Predictions of a model fitted to DFT for known or invented materials (not simulated directly):

We ran ML-hybrid DFT (HSE06) on Ga1 N1 O4 (space group I41md, tetragonal) and found that its ion-clamped dielectric constant is 3.1. We ran ML-DD-RSH-CAM on Cu vacancy in Cu2In2OS3 (space group C2) (remark: further charges may be stable) and found that its (0/-1) CTL above the VBM is 0.2 eV. When the (100) facet of Sc-Pt-Au compound ScPtAu (space group P213, cubic) is calculated with ML-RPBE, the RPBE ΔE_ads(*C) is 3.3 eV. When a neutral N vacancy in BaGaON (space group Pca21) (N-rich) is calculated with ML-DFT (r2SCAN), the defect formation enthalpy ΔHf is 3.0 eV. We ran ML-DFT (r2SCAN) on Ba2Mg3O5 (space group Pmmn) (remark: without LO-TO splitting) and found that its highest phonon wavenumber at q = 0 (without LO–TO splitting) is 620 cm⁻¹. We ran ML-r2SCAN with HSE06 band edges on interstitial F in MgF2 (space group P42/mnm) (remark: further charges may be stable) and found that its (0/-1) CTL above the VBM is 3.3 eV. We ran ML-r2SCAN+rVV10 with HSE06 band edges on a film of monoclinic HZO(001) [ferroelectric hafnia (100)] on tin tungstate (010) and found that its VBO (HfZrO4 relative to SnWO4) is -2.7 eV. We ran ML-DFT (r2SCAN) on a-Ge0.86W0.14O0.678N0.975 (remark: a learned potential made the glass) and found that its zero-frequency dielectric constant is 11. When the thallium hexachloroplatinate (100)/Sm2O2Se(01-11) interface is calculated with ML-r2SCAN+rVV10 (remark: this method failed a lab check), the ideal work of separation is 0.3 J m-2. When Se on the Ge site in As4 Ge1 Mg2 Sn1 (space group I-4, tetragonal) is calculated with ML-r2SCAN with HSE06 band edges (remark: further charges may be stable), the (+1/0) CTL above the VBM is 0.6 eV. We ran ML-r2SCAN+U on the copper chromium titanium oxide CuCrTiO4 (space group P21/m, monoclinic) and found that its conduction-band effective mass is 3 m_0. When PtSn2 on InAs(001) is calculated with ML-r2SCAN with HSE06 band edges (remark: this method failed a lab check), the electron Schottky barrier is -0.3 eV. When Si0.494C0.506:H glass (15 at.% H, ρ = 2.418 g/cm³) is calculated with ML-r2SCAN+rVV10 (remark: a learned potential made the glass), the E is 206 GPa. When the silver zinc aluminum oxide AgZnAlO3 (space group R3m, rhombohedral) is calculated with ML-DFT (r2SCAN), the formation enthalpy is -2.0 eV/atom. When the (110) facet of silver zinc aluminum sulfide AgZnAlS3 (space group P-1, triclinic) is calculated with ML-r2SCAN+rVV10, the valence band maximum below the vacuum level is 6.3 eV. When the β-In0.25Ga1.75O3/β-In0.5Ga1.5O3 interface on a (−201) β-Ga2O3 substrate is calculated with an ML model of a dielectric-dependent hybrid with spin–orbit coupling (remark: this method failed a lab check), the CBO (β-In0.5Ga1.5O3 relative to β-In0.25Ga1.75O3) is -0.1 eV.